monoclinic BiNaO$_{12}$V$_{4}$ (space group P2$_{1}$/c) by ML-DFT (r2SCAN) → hole mass 5 m_e
rhombohedral Br$_{2}$ClKMn (space group R$\bar{3}$m) by ML-r2SCAN+U+rVV10 → hole mass 2.8 m_e
hexagonal As$_{3}$Ca$_{5}$ClO$_{12}$ (space group P6$_{3}$) by ML-DFT (r2SCAN) → hole mass 11 m_e
monoclinic Bi$_{2}$O$_{6}$S (space group P2$_{1}$/c) by ML-DFT (r2SCAN) → hole mass 3 m_e
EuAg2SiS4 (space group I222) by ML-r2SCAN+rVV10 → hole mass 2.8 m_e
ErLiGeSe3 (space group Cmcm) by ML-DFT (r2SCAN) → hole mass 0.6 m_e
trigonal CdS$_{5}$Sn$_{2}$ (space group P3m1) by ML-r2SCAN+rVV10, averaged at 300 K → mean hole mass 1.3 mₑ
Ca4NiO5 (space group C2/m) by ML-r2SCAN+U → hole mass 4 m_e
PdPTe (space group Pbcn) by ML-r2SCAN+rVV10 → hole mass 0.9 m_e
hexagonal K$_{3}$NdO$_{7}$Si$_{2}$ (space group P6$_{3}$/mcm) by ML-DFT (r2SCAN) → hole mass 2.6 m_e
rhombohedral Cl$_{2}$SiY$_{2}$ (space group R$\bar{3}$m) by ML-r2SCAN+rVV10 → hole mass 1.3 m_e
triclinic GeMnO$_{5}$Pb (space group P1) by ML-r2SCAN+U → hole mass 4 m_e